Machine-learning estimates for materials that may not exist (not first-principles results):

Task: estimate the ML-r2SCAN+U, with HSE06's ε∞ result for PuWO6 (space group R-3, no. 148).
Answer: static relative permittivity 75

Q: What does ML-r2SCAN and HSE06 give for AgAuF6 (space group P312, no. 149)?
A: The static relative permittivity is 10.

Q: What does ML-r2SCAN give for K2In2Al2V4O16(OH)2 (space group P-1, no. 2)?
A: The static relative permittivity is 8.

Task: estimate the ML-HSE06 result for Sr3Lu2O6 (space group C2/m, no. 12).
Answer: static relative permittivity 15

Q: What does ML-r2SCAN give for K2SO3 (space group P-3m1)?
A: The static relative permittivity is 7.

Q: What does ML-r2SCAN+U and HSE06 give for Al4Fe3Ge2Se6O32 (space group P1)?
A: The static relative permittivity is 8.

Q: What does ML-r2SCAN+U and HSE06 give for terbium orthoferrite (space group R3, no. 146)?
A: The static relative permittivity is 21.

Task: estimate the ML-r2SCAN result for Cu2Ag3Sb2RhO10 (space group P4/n, no. 85).
Answer: static relative permittivity 13

Task: estimate the ML-r2SCAN and HSE06 result for BiTeRuO6 (space group P312).
Answer: static relative permittivity 26

Q: What does ML-HSE06+D3 give for tungsten sulfoselenide (space group P6_3/mmc, no. 194)?
A: The static relative permittivity is 11.

Q: What does ML-r2SCAN give for K4CdF6 (space group R-3c, no. 167)?
A: The static relative permittivity is 6.4.

Q: What does ML-r2SCAN+U and HSE06 give for Ca8Sc14MnPd7O45 (space group P2_1/c, no. 14)?
A: The static relative permittivity is 18.